Surrogate-model predictions

surrogate HSE06 hybrid DFT gives interstitial Mn (Mn_i) diffusion in cubic SiC [No. 216] (3C, q=+3) a migration barrier of 3.28 eV.